formula  symmetry  functional  negative ratio of transverse to axial strain
magnesium copper tin germanide (Mg6Cu12Sn4Ge3)  P2/m  ML-r2SCAN meta-GGA  0.314